- Mo2AgGa3Zn2O13 (P-42m, #111): ML-HSE06 hybrid DFT high-frequency dielectric constant ε∞ 3.9
- FePrGe (P4/nmm, #129): ML-r2SCAN meta-GGA E_form -0.5 eV atom⁻¹
- In0.5625Ga0.4375As0.3125P0.6875/In0.8125Ga0.1875P0.6875Sb0.3125 interface on a (001) InAs substrate: ML-HSE06 with spin–orbit coupling (remark: this method failed a lab check) valence band offset (In0.5625Ga0.4375As0.3125P0.6875 relative to In0.8125Ga0.1875P0.6875Sb0.3125) -0.1 eV
- Au2Pd2Fe (I4/mmm, #139): ML-r2SCAN meta-GGA ωp 6.2 eV
- Sc5BC4 (I4/m), neutral C vacancy, C-rich: ML-r2SCAN meta-GGA defect formation enthalpy ΔHf 0.4 eV
- BaAlO4 (P-1, #2): ML-r2SCAN meta-GGA (remark: without LO-TO splitting) top zone-centre optical mode 1134 cm^-1
- Hf (P63/mmc, #194), yttrium dissolved at low concentration: ML-r2SCAN meta-GGA solution enthalpy referenced to the pure solute element 0.6 eV
- KNb0.75Sb0.25O3/Sr0.5Pb0.5Sn0.5Ti0.5O3 interface on a (001) La0.5Bi0.5ScO3 substrate: an ML model of a dielectric-dependent hybrid with spin–orbit coupling (remark: this method failed a lab check) valence band offset (KNb0.75Sb0.25O3 relative to Sr0.5Pb0.5Sn0.5Ti0.5O3) -0.8 eV
- ordered AgBSe0.5S1.5 (C2, #5), missing B atom, in the growth that favours it most: ML-r2SCAN with HSE06 band edges (remark: further charges may be stable) formation energy (EF = Eg/2) 1.2 eV
- MoYN2 (Pnma, #62): ML-r2SCAN meta-GGA estimated Eg 0.0 eV
- a-Ti0.7La0.3O1.85/InGaAs2 insulator-semiconductor interface: ML-r2SCAN with hybrid band edges (remark: a learned potential made the glass; this method failed a lab check) conduction-edge offset (Ti0.7La0.3O1.85 relative to InGaAs2) 1.9 eV
- ordered Na0.8Li0.2Br (I4, #79): ML-r2SCAN+rVV10 electron effective mass 0.3 mₑ
- Ni3N (0001)/YScO3 (001): ML-r2SCAN+rVV10 (remark: this method failed a lab check) work of separation (WoS) 2.1 J/m²
- amorphous Te0.8Pb0.2Ox: ML-r2SCAN+rVV10 (remark: a learned potential made the glass) formation energy -1.1 eV atom⁻¹
- Cu3Nb2Ho3P8 (P4/nmm, #129), Cu–P antisite pair, charge: 0: ML-r2SCAN meta-GGA formation energy of a close antisite pair 2.1 eV
- ordered BeS0.8Se0.2 (R3m, #160), temperature: 300: ML-r2SCAN+rVV10 direction-averaged phonon thermal conductivity of the isotopically pure crystal at 300 K from the Boltzmann transport equation with r2SCAN 90 W/(m K)